ML estimates for known or invented materials (not calculations):

crystal & space group & functional & Abbe value \\
\hline
Y2BeIn2SiF18 & P1, no. 1 & ML-r2SCAN shifted to the HSE06 gap & 98 \\
lithium barium rhenium oxide (LiBa2ReO6) & Fm-3m, no. 225 & ML-r2SCAN shifted to the HSE06 gap & 14.7 \\
samarium manganese indium oxide (Sm2MnInO6) & P2_1/c, no. 14 & ML-r2SCAN shifted to the HSE06 gap & 23.4 \\
Li12Co3Mo5Ru3O32 & C2, no. 5 & ML-r2SCAN+U shifted to the HSE06 gap & 9.1 \\
KNa2BS3 & Pmmn & ML-r2SCAN+rVV10 shifted to the HSE06 gap & 20.1 \\
rubidium copper gold iodide (Rb5CuAu2I8) & I-4, no. 82 & ML-r2SCAN+rVV10 shifted to the HSE06 gap & 16.7 \\
strontium zinc magnesium fluoride (SrZnMgF6) & P-1, no. 2 & ML-r2SCAN shifted to the HSE06 gap & 109 \\
Ca2HgAl2Si3O12(OH) & P2_1/m, no. 11 & ML-r2SCAN+U shifted to the HSE06 gap & 15.7 \\
CuCeBr6 & P-31c & ML-r2SCAN+U+rVV10 shifted to the HSE06 gap & 5.19 \\
LiY2HgRhF12 & Cc & ML-r2SCAN shifted to the HSE06 gap & 42.2 \\
ordered Cs0.4K0.6H & C2/m, no. 12 & ML-r2SCAN shifted to the HSE06 gap & 16.7 \\
RbCa4GdHg2Se8 & P21 & ML-r2SCAN+rVV10 shifted to the HSE06 gap & 9.8 \\